Surrogate-model predictions

- Im-3m Li(100)/P4/mmm FePd(101) stack: ML-predicted r2SCAN+rVV10 work of interfacial separation 2.3 J/m2
- Pnma Pt3Ge2(101)/I41/a SrMoO4(112) stack: ML-predicted r2SCAN+rVV10 (remark: this method failed a lab check: work of separation) work of interfacial separation 0.6 J/m2
- P6/mmm AlB2(10-12)/I4/mcm Zr2Si(211) stack: ML-predicted r2SCAN+rVV10 work of interfacial separation 3.6 J/m2
- I41/amd Mo2N(001)/Pnnm CaBr2(100) stack: ML-predicted r2SCAN+rVV10 (remark: this method failed a lab check: work of separation) work of interfacial separation 0.6 J/m2
- P4/mmm MnPd(001)/Cmcm SnSe(010) stack: ML-predicted r2SCAN+rVV10 (remark: this method failed a lab check: work of separation) work of interfacial separation 1.8 J/m2
- Pm-3m ZrRh3(111)/Pm-3m NbIr3(110) stack: ML-predicted r2SCAN+rVV10 work of interfacial separation 4.9 J/m2
- Ni(111) coating on K2NiF4-structured Sr2TiO4(001): ML-predicted r2SCAN+rVV10 (remark: this method failed a lab check: a work of adhesion's change between two substrates) work of separation (WoS) 1.2 J/m2
- P63/mmc PdTe(0001)/Pm-3m RuAl(100) stack: ML-predicted r2SCAN+rVV10 work of interfacial separation 3.6 J/m2